# Values estimated by a neural network for real and hypothetical materials (not simulated directly)

We ran ML-r²SCAN on monoclinic La<sub>3</sub>Al<sub>5</sub>Ge<sub>2</sub>O<sub>16</sub> in #12 (remark: without LO-TO splitting) and found that its top zone-centre optical mode is 905 cm⁻¹.

We ran ML-r²SCAN on orthorhombic RbU<sub>3</sub>Cu<sub>2</sub>Ir<sub>2</sub>PtS<sub>9</sub> in #69 and found that its ρ(300 K) is 155 μΩ-cm.

When amorphous Ge–As–Te (17 at.% Ge, 45 at.% As and 38 at.% Te) is calculated with ML-r²SCAN (remark: a learned potential made the glass), the low-frequency dielectric constant is 20.0.

When rhombohedral Hf<sub>21</sub>InGeC<sub>14</sub>Sb<sub>13</sub> in #146 is calculated with ML-r²SCAN, the bulk modulus K is 56 GPa.

When the cubic MgAl<sub>6</sub>P<sub>4</sub>Te<sub>4</sub> (110) surface in #216 is calculated with ML-r²SCAN, the surface energy σ is 0.61 J/m².

We ran ML-HSE on the point defect Cr<sub>Nb</sub> in monoclinic strontium indium niobium oxide (Sr<sub>2</sub>InNbO<sub>6</sub>) in #14 (remark: further charges may be stable) and found that its (0/-) charge transition level above the VBM is 1.54 eV.

We ran ML-r²SCAN on ZrAu2 in I4/mmm and found that its predicted band gap is 0.00 eV.

When YGa<sub>6</sub>/CdTe(001) is calculated with ML-r²SCAN, the specific interfacial energy is -0.14 J/m².

We ran ML-r²SCAN on monoclinic TiTl<sub>2</sub>As<sub>2</sub>PbO<sub>9</sub> in #13 and found that its predicted band gap is 3.28 eV.

We ran ML-GGA-PBEsol on tetragonal Zr<sub>3</sub>Nb<sub>2</sub>V<sub>3</sub>Tc<sub>6</sub>Ge<sub>6</sub> in #140 and found that its ρ(300 K) is 81 μΩ-cm.

We ran ML-r2SCAN+rVV10 with HSE06 band edges on the RhTe<sub>2</sub>–1L BiOBr interface (remark: this method failed a lab check) and found that its φ<sub>Bn</sub> is 0.23 eV.

We ran ML-r2SCAN with hybrid band edges on amorphous Nb<sub>0.9</sub>Ge<sub>0.1</sub>O<sub>2.45</sub> on a 4H-SiC substrate (remark: a learned potential made the glass; this method failed a lab check) and found that its conduction band lineup (Nb<sub>0.9</sub>Ge<sub>0.1</sub>O<sub>2.45</sub> measured from 4H-SiC) is -0.10 eV.

We ran ML-r²SCAN on triclinic KGeTaO<sub>5</sub> in #2 and found that its bulk modulus K is 74 GPa.

When MoC(11-20) on top of Sb<sub>2</sub>Se<sub>3</sub>(100) is calculated with ML-r2SCAN+rVV10 (remark: this method failed a lab check), the ideal work of separation is 1.81 J/m².

When the Rh(111)–1L SnS interface is calculated with ML-r2SCAN+rVV10 with HSE06 band edges (remark: this method failed a lab check), the φ<sub>Bn</sub> is 0.78 eV.

When the (21-31) surface of Y2Ni17 in R-3m is calculated with ML-r²SCAN, the WF is 4.16 eV.